Within ML-r2SCAN+rVV10, Sc(0001) on LiGaO2(100) (β-NaFeO2 structure) (remark: this method failed a lab check) is found to have a work of separation of 3.69 J/m².